Ni3Au–ZrO2 interface, interfacial oxygen 7 nm⁻² by ML-r2SCAN meta-GGA (remark: a learned potential made the glass) → W_sep (unrelaxed) 2.46 J m⁻²
crystalline Hf3Ca on amorphous HfO2 with 7 O/nm² between them by ML-r2SCAN meta-GGA (remark: a learned potential made the glass) → W_sep (unrelaxed) 3.08 J m⁻²
CdRu–HfO2 interface by ML-r2SCAN meta-GGA (remark: a learned potential made the glass) → W_sep (unrelaxed) 0.62 J m⁻²
MoW on amorphous Al2O3 with 4.5 O/nm² between them by ML-r2SCAN meta-GGA (remark: a learned potential made the glass) → W_sep (unrelaxed) 2.13 J m⁻²
Mo3Lu–Al2O3 interface by ML-r2SCAN meta-GGA (remark: a learned potential made the glass) → W_sep (unrelaxed) 2.92 J m⁻²
Mn3Ta–ZrO2 interface by ML-r2SCAN meta-GGA (remark: a learned potential made the glass) → W_sep (unrelaxed) 3.31 J m⁻²
crystalline Pt3Ni on amorphous SiO2 by ML-r2SCAN meta-GGA (remark: a learned potential made the glass) → W_sep (unrelaxed) 0.48 J m⁻²
Ru3Cr–Al2O3 interface, interfacial oxygen 7 nm⁻² by ML-r2SCAN meta-GGA (remark: a learned potential made the glass) → W_sep (unrelaxed) 1.61 J m⁻²
largely disordered Mg3Os on amorphous HfSiO4 with 7 O/nm² between them by ML-r2SCAN meta-GGA (remark: a learned potential made the glass) → W_sep (unrelaxed) 2.52 J m⁻²
crystalline Nb3Ir–ZrO2 interface by ML-r2SCAN meta-GGA (remark: a learned potential made the glass) → W_sep (unrelaxed) 3.56 J m⁻²
largely disordered LaW–ZrO2 interface, interfacial oxygen 7 nm⁻² by ML-r2SCAN meta-GGA (remark: a learned potential made the glass) → W_sep (unrelaxed) 3.70 J m⁻²
largely disordered TcY–Al2O3 interface by ML-r2SCAN meta-GGA (remark: a learned potential made the glass) → W_sep (unrelaxed) 4.11 J m⁻²
largely disordered LuAl–Al2O3 interface by ML-r2SCAN meta-GGA (remark: a learned potential made the glass) → W_sep (unrelaxed) 3.67 J m⁻²
crystalline AlTa–ZrO2 interface, interfacial oxygen 4.5 nm⁻² by ML-r2SCAN meta-GGA (remark: a learned potential made the glass) → W_sep (unrelaxed) 3.14 J m⁻²
crystalline Hf3TaN4–ZrO2 interface by ML-r2SCAN meta-GGA (remark: a learned potential made the glass) → W_sep (unrelaxed) 1.61 J m⁻²
AuRe–ZrO2 interface by ML-r2SCAN meta-GGA (remark: a learned potential made the glass) → W_sep (unrelaxed) 0.62 J m⁻²